Rough figures, taken from calculations and perturbed at random

{"compound": "Si-I", "system": "vacancy on the Si site paired with an O_i interstitial", "method": "approximate HSE06", "+1/0 ionization level above the VBM [eV]": 0.62}
{"compound": "diamond (C)", "system": "substitutional Ge on the C site as a nearest neighbour of the Sn-on-C substitution", "method": "approximate HSE06", "remark": "Ge_C–Sn_C(+1) may not be converged; Ge_C–Sn_C(0) may not be converged", "ε(+1/0) above the valence band maximum [eV]": 1.54}
{"compound": "hafnon, HfSiO4", "system": "Hf vacancy", "method": "approximate HSE06", "remark": "the host may rearrange around v_Hf(+2); the host may rearrange around v_Hf(+1)", "+2/+1 charge-state transition energy above the VBM [eV]": 0.34}
{"compound": "monoclinic ZrO2", "space_group": "P21/c", "system": "N_O substitution", "method": "approximate HSE06", "energy of the +4/+2 transition above the valence band top [eV]": 1.87}
{"compound": "monoclinic HfO2", "space_group": "P21/c", "system": "nearest-neighbor pair of substitutional strontium on the hafnium sublattice and silicon on the hafnium site", "method": "approximate HSE06", "remark": "some electrons of Si_Hf–Sr_Hf(-4) may be the host's own", "location of ε(-2/-4) above the valence band edge [eV]": 5.54}
{"compound": "alpha-Al2O3", "space_group": "R-3c", "system": "V_O-V_O complex", "method": "approximate HSE06", "transition level for +2/+1 relative to the VBM [eV]": 4.03}
{"compound": "wurtzite AlN", "system": "Ca on Al's site next to Y on Al's site", "method": "approximate HSE06", "transition level above valence band (0/-1) [eV]": 1.44}
{"compound": "crystalline InGaZnO4, with Ga and Zn ordered in rows", "system": "Si occupying one Ga site adjacent to the In monovacancy", "method": "approximate HSE06", "remark": "Si_Ga–v_In can rearrange into a lower defect", "transition level above valence band (-1/-2) [eV]": 1.2}
{"compound": "Hf0.5Zr0.5O2 in hafnia's polar orthorhombic form, with Hf and Zr in alternate (001) planes", "system": "Y on Zr's site next to a vacancy of O", "method": "approximate HSE06", "+2/+1 level, VBM-referenced [eV]": 0.9}
{"compound": "beta-Si3N4", "space_group": "P63/m", "system": "Mg occupying one Si site in the first coordination shell of Al at a site normally held by Si", "method": "approximate HSE06", "remark": "the host may rearrange around Al_Si–Mg_Si(+1)", "+1/0 level, VBM-referenced [eV]": -0.38}
{"compound": "wurtzite GaN", "system": "Fe atom occupying a Ga site paired with interstitial Ga", "method": "approximate HSE06", "remark": "Fe_Ga–Ga_i(+2) has rearranged away from the named sites; Fe_Ga–Ga_i(+1) has rearranged away from the named sites", "+2/+1 thermodynamic level (from VBM) [eV]": 1.47}
{"compound": "β-Ga2O3", "system": "nearest-neighbour pair of a vacancy left by a missing Ga atom and Si occupying one Ga site", "method": "approximate HSE06", "remark": "the host may rearrange around Si_Ga–v_Ga(+1); Si_Ga–v_Ga can rearrange into a lower defect", "+1/-2 charge-state transition energy above the VBM [eV]": 1.44}
{"compound": "bulk 2H-WS2", "system": "C in place of one S atom", "method": "approximate HSE06", "energy of the -1/-2 transition above the valence band top [eV]": 1.72}
{"compound": "α-quartz SiO2", "system": "arsenic at a silicon site paired with carbon replacing an oxygen atom", "method": "approximate HSE06", "remark": "As_Si–C_O(+1) can rearrange into a lower defect; As_Si–C_O can rearrange into a lower defect", "E(+1/0) − E_VBM [eV]": 3.05}
{"compound": "bixbyite In2O3", "space_group": "Ia-3", "system": "extra O atom between lattice sites and Ga at a site normally held by In side by side", "method": "approximate HSE06", "ε(+2/+1) − E_V [eV]": 0.7}
{"compound": "zinc-blende CdTe", "system": "nearest-neighbour configuration of Na substituting for Cd and Na on the Cd sublattice", "method": "approximate HSE06", "remark": "a lower state of Na_Cd–Na_Cd(0) may be missing", "0/-2 level relative to the VBM [eV]": 0.72}
{"compound": "4H-SiC", "space_group": "P63mc", "system": "Sc_Si-Sc_Si complex", "method": "approximate HSE06", "remark": "at or just beyond a band edge in HSE06", "(+1/0) level measured from the valence band maximum [eV]": 0.37}
{"compound": "sinoite (Si2N2O)", "system": "Al_Si substitution paired with a missing oxygen atom", "method": "approximate HSE06", "+1/-1 ionization level above the VBM [eV]": 1.77}